Rough figures, taken from calculations and perturbed at random

Compound & Symmetry & System & Theory & Remark & Result \\
\hline
ZrO2 & - & +1 state of diffusing K interstitials, monoclinic & approximate r2SCAN & - & hopping barrier for long-range diffusion (along [0 1 0]) 1.67 eV \\
rutile GeO2 & - & +2 state of Sn_i & approximate r2SCAN & r2SCAN's barrier changed by -0.31 eV from the smaller supercell to the larger, so it may not be converged in the cell's size; In r2SCAN, at the highest saddle, a mostly filled level lies 0.25 eV above the host's conduction edge, so with that method's gap the defect may not hold this charge there & migration barrier (within the (0 0 1) plane) 2.9 eV \\
4H-SiC & - & Sc_Si-Si_C pair & approximate HSE06 & Sc_Si–Si_C(+4) may not be converged & distance of the +4/+3 level below the conduction band 2.66 eV \\
monoclinic HfO2 & - & vacant O site next to one N atom in place of a host O atom & approximate HSE06 & - & association energy for N_O(-1) + v_O(-1) → N_O–v_O(-2) 0.02 eV \\
HfZrO4 & Pc & O interstitial and Si at a site normally held by Hf side by side, an ordered alloy & approximate HSE06 & - & ε(0/-2) − E_V 2.58 eV \\
silicon & - & nearest-neighbour pair of one P atom in place of a host Si atom and the S-on-Si substitution & approximate HSE06 & - & binding energy in the neutral charge state 1.16 eV \\
C & Fd-3m & substitutional Al on the C site with a vacant C site as its nearest neighbour & approximate HSE06 & Al_C–v_C(-3) may not be converged & binding energy (attraction positive) for Al_C(-1) + v_C(-2) → Al_C–v_C(-3) 7.52 eV \\
monoclinic Ga2O3 & - & first-neighbour pair formed by a single C atom replacing O and a single Li interstitial & approximate HSE06 & C_O–Li_i(+5) may not be converged; the host may rearrange around C_O–Li_i(+5) & binding energy (positive if they attract) (C_O(+4) + Li_i(+1) → C_O–Li_i(+5)) -1.69 eV \\
zinc-blende InP & - & nearest-neighbor pair of the In vacancy and Se on the P site & approximate HSE06 & Se_P–v_In can rearrange into a lower defect & transition level above valence band (-1/-2) 0.69 eV \\
HfSiO4 & I41/amd & Si in place of one Hf atom & approximate HSE06 & - & transition level below conduction band (-1/-2) 2.48 eV \\
beta-Si3N4 & P63/m & B at a site normally held by Si next to one O atom in an interstitial position & approximate HSE06 & B_Si–O_i(+1) can rearrange into a lower defect; B_Si–O_i can rearrange into a lower defect & Fermi-level-dependent binding energy at the valence band's top 1.4 eV \\
hexagonal GaN & - & In on Ga's site next to Mg on Ga's site & approximate HSE06 & - & reaction energy gain for In_Ga(0) + Mg_Ga(-1) → In_Ga–Mg_Ga(-1) -0.45 eV \\
rutile SnO2 & - & Sb_Sn-Sb_Sn pair & approximate HSE06 & - & binding energy for all-neutral constituents -0.91 eV \\
anatase TiO2 & - & Nb-on-Ti substitution directly beside one Mg atom in place of a host Ti atom & approximate HSE06 & the host may rearrange around Mg_Ti–Nb_Ti(+2); the host may rearrange around Mg_Ti(+1) & association energy for Mg_Ti(+1) + Nb_Ti(+1) → Mg_Ti–Nb_Ti(+2) 0.19 eV \\
zinc-blende GaAs & F-43m & Ga_As-Ga_As complex & approximate HSE06 & - & stabilization energy of the pair in Ga_As(+1) + Ga_As(+1) → Ga_As–Ga_As(+2) 0.6 eV \\
InGaZnO4 & P2/m & nitrogen on the oxygen site paired with tin at an indium site, an ordered alloy & approximate HSE06 & N_O–Sn_In(+5) may not be converged & +5/+1 charge-state transition energy above the VBM 0.98 eV \\
La2O3 & P-3m1 & silicon hopping via vacancies, hexagonal, on La's site, paired with a vacancy of La, charge -2 & approximate HSE06 & The lowest form's or the saddle's largest moves, in the smaller cell and then in HSE06, add up to over 0.8 Å, so HSE06's value is less sure & migration barrier (within the (0 0 1) plane) 2.64 eV \\
Cu2O & Pn-3m & P_int in the -1 charge state, cuprite & approximate r2SCAN & 1 of the search's elastic bands or relaxations gave no result, which could hide a lower path; In r2SCAN the search met a form with two or more host atoms on other elements' sites, 1.6 eV under the path's top; The lowest form's or the saddle's largest moves, in the smaller cell and then in HSE06, add up to over 0.8 Å, so HSE06's value is less sure & migration barrier (in all three dimensions) 1.51 eV \\
germanium & - & V_Ge-F_i pair & approximate HSE06 & - & transition level above valence band (+1/0) 0.17 eV \\
wurtzite AlN & - & nearest-neighbor pair of a vacancy on the N site and an Y atom occupying an Al site & approximate HSE06 & - & pair binding energy (Y_Al(0) + v_N(-1) → Y_Al–v_N(-1)) 1.38 eV \\
α-quartz SiO2 & - & substitutional Sn on the Si site and Hf on the Si sublattice side by side & approximate HSE06 & - & binding energy (positive if they attract) (between neutral defects) -0.41 eV \\
CdTe & F-43m & interstitial cobalt diffusion, zinc-blende, charge +1, unpaired electrons: 2 & approximate r2SCAN & The search reached its limit of time before it had tried every likely hop, so a lower path is likelier than usual & rate-limiting migration barrier (in all three dimensions) 0.7 eV \\
zinc-blende SiGe & F-43m & B substituting for Ge as a nearest neighbour of the V_Si defect, an ordered alloy & approximate HSE06 & - & binding energy for B_Ge(-1) + v_Si(+1) + h⁺ → B_Ge–v_Si(+1) 0.62 eV \\